Surrogate-model predictions (not calculations):

When the PbZr$_{0.5}$Sn$_{0.5}$O$_3$/Ba$_{0.5}$Pb$_{0.5}$SnO$_3$ heterojunction (substrate: SrHf$_{0.25}$Ti$_{0.75}$O$_3$(001)) is calculated with an ML model of a dielectric-dependent hybrid + spin-orbit coupling (remark: this method failed a lab check), the conduction band offset (Ba$_{0.5}$Pb$_{0.5}$SnO$_3$ relative to PbZr$_{0.5}$Sn$_{0.5}$O$_3$) is -0.71 eV.
When β-In0.5Ga1.5O3/β-Al0.5Ga1.5O3 on β-Al1.25In0.25Ga0.5O3(001) is calculated with an ML model of a dielectric-dependent hybrid + spin-orbit coupling (remark: this method failed a lab check), the conduction band offset (β-Al$_{0.5}$Ga$_{1.5}$O$_3$ relative to β-In$_{0.5}$Ga$_{1.5}$O$_3$) is 0.79 eV.
When the Ca$_{0.5}$Pb$_{0.5}$TiO$_3$/CaTiO$_3$ heterojunction (substrate: SrTiO$_3$(001)) is calculated with an ML model of a dielectric-dependent hybrid + spin-orbit coupling (remark: this method failed a lab check), the conduction band offset (CaTiO$_3$ relative to Ca$_{0.5}$Pb$_{0.5}$TiO$_3$) is 0.17 eV.
We ran an ML model of a dielectric-dependent hybrid + spin-orbit coupling on the SrZr$_{0.25}$Ge$_{0.75}$O$_3$/La$_{0.5}$Y$_{0.5}$LuO$_3$ heterojunction (substrate: SrTiO$_3$(001)) (remark: this method failed a lab check) and found that its conduction band offset (La$_{0.5}$Y$_{0.5}$LuO$_3$ relative to SrZr$_{0.25}$Ge$_{0.75}$O$_3$) is 2.51 eV.
We ran an ML model of a dielectric-dependent hybrid + spin-orbit coupling on the KTaO$_3$/La$_{0.5}$Y$_{0.5}$ScO$_3$ heterojunction (substrate: KNbO$_3$(001)) (remark: this method failed a lab check) and found that its conduction band offset (La$_{0.5}$Y$_{0.5}$ScO$_3$ relative to KTaO$_3$) is 2.64 eV.
When β-AlGaO3/β-Al0.75In0.25GaO3 on β-AlGaO3(−201) is calculated with an ML model of a dielectric-dependent hybrid + spin-orbit coupling (remark: this method failed a lab check), the conduction band offset (β-Al$_{0.75}$In$_{0.25}$GaO$_3$ relative to β-AlGaO$_3$) is -0.39 eV.
We ran an ML model of a dielectric-dependent hybrid + spin-orbit coupling on the KNbO$_3$/NaTa$_{0.5}$Sb$_{0.5}$O$_3$ heterojunction (substrate: CaTi$_{0.75}$Ge$_{0.25}$O$_3$(001)) (remark: this method failed a lab check) and found that its conduction band offset (NaTa$_{0.5}$Sb$_{0.5}$O$_3$ relative to KNbO$_3$) is 1.96 eV.
We ran an ML model of a dielectric-dependent hybrid + spin-orbit coupling on the NaNbO$_3$/Ba$_{0.5}$Pb$_{0.5}$Hf$_{0.25}$Ti$_{0.75}$O$_3$ heterojunction (substrate: SrGeO$_3$(001)) (remark: this method failed a lab check) and found that its conduction band offset (Ba$_{0.5}$Pb$_{0.5}$Hf$_{0.25}$Ti$_{0.75}$O$_3$ relative to NaNbO$_3$) is 0.07 eV.
We ran an ML model of a dielectric-dependent hybrid + spin-orbit coupling on the β-Al$_{0.5}$In$_{0.25}$Ga$_{1.25}$O$_3$/β-AlGaO$_3$ heterojunction (substrate: β-Al$_{1.5}$In$_{0.25}$Ga$_{0.25}$O$_3$(010)) (remark: this method failed a lab check) and found that its conduction band offset (β-AlGaO$_3$ relative to β-Al$_{0.5}$In$_{0.25}$Ga$_{1.25}$O$_3$) is 0.94 eV.
When the NaTaO$_3$/YInO$_3$ heterojunction (substrate: LaScO$_3$(001)) is calculated with an ML model of a dielectric-dependent hybrid + spin-orbit coupling (remark: this method failed a lab check), the conduction band offset (YInO$_3$ relative to NaTaO$_3$) is 0.95 eV.
We ran an ML model of a dielectric-dependent hybrid + spin-orbit coupling on the KTaO$_3$/Ca$_{0.5}$Pb$_{0.5}$SnO$_3$ heterojunction (substrate: SrZr$_{0.75}$Sn$_{0.25}$O$_3$(001)) (remark: this method failed a lab check) and found that its conduction band offset (Ca$_{0.5}$Pb$_{0.5}$SnO$_3$ relative to KTaO$_3$) is 0.14 eV.
When the LaAlO$_3$/NaNb$_{0.75}$Sb$_{0.25}$O$_3$ heterojunction (substrate: LaAlO$_3$(001)) is calculated with an ML model of a dielectric-dependent hybrid + spin-orbit coupling (remark: this method failed a lab check), the conduction band offset (NaNb$_{0.75}$Sb$_{0.25}$O$_3$ relative to LaAlO$_3$) is -1.92 eV.